Machine-learning estimates, not calculations

Crystal; Symmetry; Case; Method; Remark; Result
beta-N4Si3; -; K-P pair (K_i–P_Si); ML-HSE06; -; Eb (energy cost of separating the pair) for (P_Si-K_i)^{0} from P_Si^{-} + K_i^{+} 1.64 eV
2H-MoS2; -; Sn-B pair (Sn_Mo–B_Mo); ML-HSE06; shallow levels aren't counted; acceptor level (0/-) above Ev 0.14 eV
3C-CSi; F-43m, #216; Si-vacancy-assisted migration of Si-site As, 2- charge state; surrogate r2SCAN; -; migration barrier 3.3 eV
β-Ga2O3; -; K-Cl pair (K_Ga–Cl_O); surrogate HSE06; -; Eb (energy cost of separating the pair) for (Cl_O-K_Ga)^{2+} from Cl_O^{+} + K_Ga^{+} 0.46 eV
HfO2; Pca21; P on O's site next to Ta on Hf's site; ML-predicted HSE06; -; Eb (energy cost of separating the pair) for Fermi level at the host's own trapped hole's level -0.92 eV
rhombohedral LiO3Ta; R3c, #161; interstitial Sb (Sb_i) diffusion, 1- charge state; ML-r2SCAN; -; migration barrier 0.73 eV
α-quartz SiO2; P3221; interstitial F next to interstitial Li; surrogate HSE06; -; Eb (energy cost of separating the pair) for (F_i-Li_i)^{0} from F_i^{-} + Li_i^{+} 1.49 eV
monoclinic O2Zr; P21/c, #14; I-Hf pair (I_O–Hf_Zr); ML-predicted HSE06; -; Eb (energy cost of separating the pair) for neutral pair from neutral constituents 0.14 eV
AlN; -; Li-Re pair (Li_i–Re_Al); ML-predicted HSE06; shallow levels aren't counted; donor level (+/0) above Ev 3.77 eV
ceria (CeO2); Fm-3m, #225; Si-As pair (Si_Ce–As_O); surrogate HSE06; shallow levels aren't counted; transition level (+/-) above Ev 2.22 eV
alpha-Al2O3; -; Cu-Be pair (Cu_Al–Be_Al); surrogate HSE06; -; Eb (energy cost of separating the pair) for (Be_Al-Cu_Al)^{+} from Be_Al^{+} + Cu_Al^{0} 0.7 eV
AsGa; -; La-Cu pair (La_Ga–Cu_Ga); ML-estimated HSE06; shallow levels aren't counted; acceptor level (0/-) below Ec 1.1 eV
diamond cubic Si; Fd-3m; interstitial Cr next to interstitial O; ML-HSE06; shallow levels aren't counted; donor level (+/0) below Ec 0.01 eV
ordered Hf0.5Zr0.5O2; Pc, #7; vacancy-In pair (V_O–In_Zr), ordered arrangement of the alloy atoms; estimated HSE06; -; Eb (energy cost of separating the pair) for (In_Zr-V_O)^{3-} from In_Zr^{-} + V_O^{2-} 0.9 eV
wurtzite BeO; P63mc; Sc on Be's site next to interstitial F; estimated HSE06; -; Eb (energy cost of separating the pair) for (Sc_Be-F_i)^{0} from Sc_Be^{+} + F_i^{-} 1.71 eV
GaN; -; La-Fe pair (La_Ga–Fe_Ga); estimated HSE06; -; Eb (energy cost of separating the pair) for (Fe_Ga-La_Ga)^{-} from Fe_Ga^{-} + La_Ga^{0} 0.18 eV
bixbyite In2O3; Ia-3, #206; interstitial Ta (Ta_i) diffusion, 2+ charge state; surrogate HSE06; -; migration barrier 1.74 eV
orthorhombic NiSi; Pnma, #62; Si-vacancy-assisted migration of Si-site C; ML-predicted r2SCAN; -; migration barrier 1.75 eV
GaInO4Zn; P2/m, #10; Mn-In pair (Mn_Zn–In_Zn), ordered arrangement of the alloy atoms; estimated HSE06; -; Eb (energy cost of separating the pair) for EF at the CBM 0.12 eV
wurtzite ZnO; P63mc; Se on O's site next to interstitial N; ML-estimated HSE06; -; Eb (energy cost of separating the pair) for (Se_O-N_i)^{-} from Se_O^{0} + N_i^{-} -0.19 eV
TeZn; -; H-Co pair (H_i–Co_i); estimated HSE06; -; Eb (energy cost of separating the pair) for (Co_i-H_i)^{2+} from Co_i^{+} + H_i^{+} -0.13 eV
zincblende Si0.5Ge0.5; -; B-Au pair (B_Ge–Au_Ge), ordered arrangement of the alloy atoms; ML-HSE06; -; Eb (energy cost of separating the pair) for EF at the VBM 0.29 eV